# Properties predicted by machine learning for possibly hypothetical materials (not calculations)

Calculations on a NaNbO$_{3}$/CaGe$_{0.25}$Ti$_{0.75}$O$_{3}$ heterostructure, (001) orientation, at the in-plane lattice constant of LaGaO$_{3}$ with an ML model of a dielectric-dependent hybrid+SOC (remark: this method failed a lab check) yield a valence band lineup (NaNbO$_{3}$ measured from CaTi$_{0.75}$Ge$_{0.25}$O$_{3}$) of -0.1 eV.